Approximate values from a learned model for known or invented materials.

ML-HSE predicts that a hafnium dopant on a tantalum site (Hf_Ta) in Ta2Ni3S8 (space group Pbam, No. 55) (remark: further charges may be stable) has a transition level ε(0/-1) measured from the VBM of 0.24 eV.
ML-r²SCAN+rVV10 with HSE06 band edges predicts that P4/nmm LaOF(001) on P-3m1 BaMg2Sb2(0001) has an Ev(film) - Ev(substrate) of -3.40 eV.